# Values estimated by a neural network for possibly hypothetical materials

## CaB6C6N12H30Cl (R-3)
ML-r2SCAN+rVV10 results
conduction-band effective mass along c: 2.61 m_e

## RbGdSeS (R3m)
ML-r2SCAN+rVV10 results
conduction-band effective mass along c: 0.68 m_e

## SrClF (P4/nmm)
ML-r2SCAN+rVV10 results
conduction-band effective mass along c: 0.88 m_e

## CaLaNiTaO₆ (Pc)
ML-r2SCAN+U results
conduction-band effective mass along c: 7.2 m_e

## RaK₂MgV₂O₈ (P3̄)
ML-r2SCAN results
conduction-band effective mass along c: 11.0 m_e

## RbGa₃Sb₃ (Pnma)
ML-r2SCAN+rVV10 results
conduction-band effective mass along c: 0.79 m_e

## LiPb₂AcS₅ (Cmc2₁)
ML-r2SCAN+rVV10 results
conduction-band effective mass along c: 0.67 m_e

## LaAlSb2 (R3c)
ML-r2SCAN+rVV10 results
conduction-band effective mass along c: 0.49 m_e

## KAgMoO₄ (Pnma)
ML-r2SCAN results
conduction-band effective mass along c: 1.05 m_e

## LiNbTeO₆ (P4̄2₁m)
ML-r2SCAN results
conduction-band effective mass along c: 1.54 m_e

## CaInO(AsO4) (P-1)
ML-r2SCAN+U results
conduction-band effective mass along c: 0.36 m_e

## DyCuSeS (P3m1)
ML-r2SCAN results
conduction-band effective mass along c: 1.21 m_e

## CaSbF₅ (P2₁/c)
ML-r2SCAN results
conduction-band effective mass along c: 0.84 m_e

## Cs2Pb2ICl5 (Amm2)
ML-r2SCAN+rVV10 results
conduction-band effective mass along c: 0.49 m_e

## Ca₂TeI₂ (P3̄m1)
ML-r2SCAN+rVV10 results
conduction-band effective mass along c: 1.51 m_e

## Sr₂ScAlO₅ (Cmc2₁)
ML-r2SCAN results
conduction-band effective mass along c: 1.08 m_e

## Sr₈V₂CdMo₂O₁₆ (P3̄m1)
ML-r2SCAN results
conduction-band effective mass along c: 5.0 m_e

## Pt₃Al₂S₆ (R3)
ML-r2SCAN results
conduction-band effective mass along c: 0.85 m_e

## SrBiTe (Pnma)
ML-r2SCAN+rVV10 results
conduction-band effective mass along c: 0.75 m_e

## Mn2YZn2AlO7 (Cc)
ML-r2SCAN+U results
conduction-band effective mass along c: 0.40 m_e

## CrSO4 (Cmcm)
ML-r2SCAN+U results
conduction-band effective mass along c: 2.36 m_e

## Ti₃AlTl₁₂FeAg₂O₁₆ (C2/c)
ML-r2SCAN results
conduction-band effective mass along c: 0.70 m_e

## Ra₃SrMn₄F₁₆ (C2)
ML-r2SCAN+U results
conduction-band effective mass along c: 0.52 m_e

## Sr₂ZnSbAs (P1̄)
ML-r2SCAN+rVV10 results
conduction-band effective mass along c: 1.02 m_e

## Sr2CuTeO6 (C2/m)
ML-r2SCAN results
conduction-band effective mass along c: 7.3 m_e

## Fe₂O₅ (Pmmn)
ML-r2SCAN+U+rVV10 results
conduction-band effective mass along c: 4.3 m_e

## PdOS (P2₁2₁2₁)
ML-r2SCAN+rVV10 results
conduction-band effective mass along c: 1.77 m_e

## InAl₃P₂Se₂ (P4̄m2)
ML-r2SCAN results
conduction-band effective mass along c: 0.98 m_e

## Tb2ZrS5 (P1)
ML-r2SCAN results
conduction-band effective mass along c: 0.77 m_e

## KBiCr2O8 (P-3m1)
ML-r2SCAN results
conduction-band effective mass along c: 11.5 m_e

## MgCdSnO₄ (Imma)
ML-r2SCAN results
conduction-band effective mass along c: 0.278 m_e

## Sr₂Ga₆Si₂O₁₅ (Fmmm)
ML-r2SCAN+U results
conduction-band effective mass along c: 0.37 m_e